# Predictions of a model fitted to DFT for known or invented materials

Within ML-r²SCAN, orthorhombic BiNdSrO₄ (Cmcm, #63) is found to have an enthalpy of formation of -2.57 eV per atom.

Within ML-r²SCAN, Tl3Ag on amorphous SiO2 (remark: a learned potential made the glass; this method failed a lab check) is found to have a WF_eff of 3.69 eV.

Within ML-HSE06 + SOC, an In₀.₁₈₇₅Ga₀.₈₁₂₅As₀.₆₈₇₅Sb₀.₃₁₂₅/InₓGa₁₋ₓP (x = 0.3125) heterostructure, pseudomorphic on GaAs(110) (remark: this method failed a lab check) is found to have a barrier height for electrons going from In₀.₁₈₇₅Ga₀.₈₁₂₅As₀.₆₈₇₅Sb₀.₃₁₂₅ to In₀.₃₁₂₅Ga₀.₆₈₇₅P of 0.29 eV.

Within ML-r²SCAN, Y2MgRhO6 (R3) is found to have an electron effective mass m* of 9.1 m_0.

Within ML-r2SCAN+rVV10 with HSE06 band edges, a Ca(111)/wurtzite-structured AlN(112̄0) stack is found to have a Schottky barrier height for electrons of 2.39 eV.

Within ML-r²SCAN, the Rh₂Ge–AlGaSb₂(110) interface is found to have an interfacial energy σ of 0.18 J/m².

Within ML-HSE06 + SOC, In0.625Ga0.375As0.8125P0.1875/GaAs0.5Sb0.5 on In0.125Al0.875As(001) (remark: this method failed a lab check) is found to have a barrier height for holes going from In₀.₆₂₅Ga₀.₃₇₅As₀.₈₁₂₅P₀.₁₈₇₅ to GaAs₀.₅Sb₀.₅ of -0.48 eV.

rhombohedral Cr₂Mn₂Ta₂Se₁₃ (R3m, #160) was studied in ML-r2SCAN+rVV10, where its enthalpy of formation equals -0.69 eV per atom.

germanium-nitrogen-hydrogen glass (40 at.% Ge, 23 at.% N and 37 at.% H, density 2.561 g/cm³) was studied in ML-r2SCAN+rVV10 (remark: a learned potential made the glass), where its elastic modulus (E) equals 132 GPa.

Within ML-r2SCAN+rVV10, tetragonal TlAl₂ScP₄ (I4̄2d, #122) is found to have a predicted VBM–CBM gap of 1.62 eV.

a Ge/AlₓGa₁₋ₓAs (x = 0.75) heterostructure, pseudomorphic on Cd₀.₃₁₂₅Mg₀.₆₈₇₅S(110) was studied in ML-HSE06 + SOC (remark: this method failed a lab check), where its barrier height for electrons going from Ge to Al₀.₇₅Ga₀.₂₅As equals 0.36 eV.

Fm-3m MgO(100) on Ia-3d Y3Al5O12(100), fit 2 was studied in ML-r2SCAN+rVV10 (remark: this method failed a lab check), where its W_sep equals 0.98 J/m².

Within ML-HSE, an Al substitutional on Mg in B3 MgO (remark: further charges may be stable) is found to have a (+/0) charge transition level above the VBM of 5.42 eV.

Within ML-r²SCAN, monoclinic ReTi₇B₄ (C2, #5) is found to have a predicted VBM–CBM gap of 0.00 eV.

Within ML-r²SCAN, the (100) surface plane of tetragonal Pd₅Sc₂SiB₂ (P4/mbm, #127) is found to have a work function φ of 4.12 eV.

Within ML-r2SCAN+rVV10, TbTe(100) [Fm3̄m] on Ir₂P(100) [Fm3̄m] (remark: this method failed a lab check) is found to have a W_sep of 3.22 J/m².

BaCdBi4 (Pm) was studied in ML-r2SCAN+rVV10, where its predicted VBM–CBM gap equals 0.00 eV.

Within ML-r2SCAN+rVV10, tetragonal Bi₄InCdLa (P4̄m2, #115) is found to have a predicted VBM–CBM gap of 0.00 eV.

Within ML-r2SCAN on a learned potential's paths, In migration by the vacancy mechanism in Ba4PtIn (P21/m) (path: the easiest) is found to have a migration barrier Em of 1.32 eV.

Within ML-r2SCAN+rVV10 with HSE06 band edges, Au(110) [Fm3̄m] on La₂O₂Se(0001) [P3̄m1] (remark: this method failed a lab check) is found to have a Schottky barrier height for electrons of 2.06 eV.

Within ML-r2SCAN+rVV10, monolayer SnSe2 on PtTe2 is found to have an energy per unit area to separate the interface into unrelaxed slabs of 0.31 J/m².

Within ML-HSE, NaAlTe (Cm) is found to have a predicted VBM–CBM gap of 0.50 eV.

Within ML-r²SCAN, Mg6IrSn2 (P-62m) is found to have an intraband plasma frequency of 4.51 eV.

Within ML-r2SCAN+rVV10, triclinic Rh₂₂H₃₀Br₄O₆ (P1̄, #2) is found to have a predicted VBM–CBM gap of 0.00 eV.